A fitted model's guesses for real and hypothetical materials (not simulated directly)

ML-r2SCAN with HSE06's shift predicts that amorphous Ge-Bi-O (cation ratio Ge:Bi = 64:36) (remark: a learned potential made the glass; this method failed a lab check) has an estimated E_g (Tauc) of 4.17 eV. ML-r2SCAN on a learned potential's paths gives Ag migration by the vacancy mechanism in Pd2AgAl [P4/mmm] (path: the easiest) a barrier height for migration of 0.58 eV. ML-r2SCAN+rVV10 with HSE06 band edges predicts that AgInSe₂(110) on top of GaAs(110), lattice match 3 has a ΔE_v (film relative to the substrate) of -0.58 eV. ML-r2SCAN+D4 predicts that trigonal V₂Te₃I₄ [P3̄m1, #164] has a formation energy per atom of -0.49 eV/atom. ML-HSE06 predicts that cubic SeF₆ [Im3̄m, #229] has an estimated VBM–CBM gap of 6.95 eV. ML-r2SCAN with HSE06 band edges gives substitutional S on the F site in cubic KBi₃F₁₀ [Fm3̄m, #225] (in the growth that favours it most) (remark: further charges may be stable) a ΔH_f (E_F = E_VBM + E_g/2) of 2.31 eV. ML-r2SCAN predicts that the (11-20) surface of SrMgRhZn [R3m] has a WF of 3.27 eV. ML-r2SCAN gives triclinic Na₂PdCr₂O₈ [P1̄, #2] (remark: without LO-TO splitting) an ω_max(Γ) of 970 1/cm.